# Learned estimates of DFT results for materials that may not exist (not simulated directly)

ML-r²SCAN+rVV10 gives titanium nitride (001)/lanthanum aluminate (10$\bar{1}$0) (rhombohedral perovskite type) (remark: this method failed a lab check) a contact angle of 118 degrees.
ML-r²SCAN+rVV10 predicts that platinum(001)/ruthenium monosilicide (110) (caesium chloride type) (remark: this method failed a lab check) has a contact angle of 36 degrees.
ML-r²SCAN+rVV10 predicts that CuPd(110)/niobium monoxide (110) (niobium monoxide type) (remark: this method failed a lab check) has a contact angle of 54 degrees.
ML-r²SCAN+rVV10 gives Os(0001) on Zr-ended ZrB2(0001) (aluminium diboride structure) (remark: this method failed a lab check) a contact angle of 58 degrees.
ML-r²SCAN+rVV10 gives tantalum(110)/Pt-terminated PtCoO$_2$(0001) (delafossite type) (remark: this method failed a lab check) a contact angle of 5 degrees.
ML-r²SCAN+rVV10 gives ruthenium(0001)/dititanium nitride (110) (anti-rutile type) (remark: this method failed a lab check) a contact angle of 73 degrees.
ML-r²SCAN+rVV10 predicts that aluminum(001)/palladium silicide (11$\bar{2}$1) (Fe2P type) (remark: this method failed a lab check) has a contact angle of 3 degrees.
ML-r²SCAN+rVV10 predicts that Cu3Au(111) on VC(001) (rock salt structure) (remark: this method failed a lab check) has a contact angle of 71 degrees.